Crystal, Symmetry, System, Method, Remark, Result
R-3m RbLaSe2(0001) on P63/mmc MoTe2(0001), -, -, ML-r²SCAN+rVV10, -, d_min (film–substrate) 3.6 Å
LaN8Y7, "P63/mmc, no. 194", -, ML-r2SCAN meta-GGA, -, vibrational Helmholtz free energy at 1000 K -259 meV atom⁻¹
Br2GeY2, "R-3m, no. 166", -, ML-r²SCAN+rVV10 and r²SCAN, -, sum of infrared (IR) band intensities 2040 km/mol
Sc8SnTe3, "Pm, no. 6", -, ML-r2SCAN meta-GGA, -, energy of cohesion 4.4 eV atom⁻¹
Ba4Ca4In4GaAu3, P-6m2, -, ML-r2SCAN meta-GGA, -, perceptual lightness L* 78
Rb2OsF2Cl4, Fmmm, -, ML-HSE06 hybrid DFT, -, estimated direct gap Eg^dir 2.3 eV
IrPt4Rh7Sn4W2, "P4mm, no. 99", -, ML-r2SCAN meta-GGA, -, root-mean-square Fermi velocity 3.8 ×10⁵ m/s
CaGe3F8, C2/c, -, ML-r²SCAN shifted to the HSE06 gap, -, Abbe number (νd) 32
Mn3NbRh4, "I4/mmm, no. 139", -, ML-r2SCAN meta-GGA, -, total solar absorptance of an opaque surface 41 %
AlInO5Sn, "P63mc, no. 186", -, ML-r²SCAN+rVV10, -, electron density-of-states effective mass 0.3 m0
CdK4P2, "R-3m, no. 166", for T = 300 K, ML-r²SCAN+rVV10, -, cutoff frequency for 90% of the phonon heat transport 87 cm-1
Fm-3m Pd(110) on R-3c Ni3C(01-12), -, -, ML-r²SCAN+rVV10, -, contact potential difference 0.3 eV
HLaSe, "P63/mmc, no. 194", hydrogen-on-selenium antisite, ML-r²SCAN with HSE06 band edges, further charges may be stable, (0/+) CTL below the CBM 1.0 eV
Na2YPuN4, P2/m, -, ML-r²SCAN shifted to the HSE06 gap, -, direct absorption coefficient at 589 nm 5 per μm
YAlSbSe, R3m, -, ML-r²SCAN+rVV10, -, product of resistivity and electron mean free path along the least favourable axis 135 ×10⁻¹⁶ Ω m²
Ni2O7Y2, "Fd-3m, no. 227", -, ML-r²SCAN+SOC, -, conduction band spin-splitting energy 0 meV